Approximate values from a learned model.

Calculations on ordered Mg0.5Hg0.5SnAs2 [I-4, No. 82] (temperature: 300 K) with ML-r2SCAN+rVV10 yield a heat capacity at constant volume (C_v) of 1.41 MJ/(m³ K).

With ML-DFT-r2SCAN, we obtain for ordered Mg0.75Cd0.25S [Pmma, No. 51] (temperature: 300 K) a phonon thermal conductivity of 6.7 W/mK.

Calculations on BaTmNiGa [P1] with ML-r2SCAN+rVV10 yield an interband part of Im ε(ω) at a photon energy of 2 eV of 13.8.

Calculations on Sr2CuFeSn2O6 [Pnc2] with ML-r2SCAN+U yield a splitting between the top valence band and the next same-spin band of 0.025 eV.

Calculations on K2GeTh2Te6 [C2/m, No. 12] with ML-r2SCAN + SOC yield a spin-orbit-induced spin splitting in the conduction band of 0.0 meV.

With ML-DFT-r2SCAN, we obtain for Ba2IrPdZn6 [Fm-3m, No. 225] a cohesive energy of the solid of 2.80 eV per atom.

With ML-r2SCAN+rVV10, we obtain for LaRe3O12 [P21212, No. 18] a density of states effective mass of holes of 17.2 m0.

With ML-DFT-r2SCAN, we obtain for Y3ZnAu2 [Pmc21] a reflectivity (450 nm) of 44.9 %.

Calculations on MgAl2Au2Ga [Pmc21, No. 26] with ML-DFT-r2SCAN yield a smallest principal value of unscreened ħω_p of 4.75 eV.

With ML-DFT-r2SCAN, we obtain for CaZrGe [Pnma, No. 62] a max. plasma freq. of 2.10 eV.

With ML-DFT-r2SCAN, we obtain for Lu2Be2S5 [Cmc21] (at 300 K) a phonon thermal conductivity of 5.0 W/mK.

Calculations on cubic ZrO2(111) contacted by LuMg(110) with ML-r2SCAN+rVV10 with HSE06 band edges (remark: this method failed a lab check) yield a φ_Bp of 4.36 eV.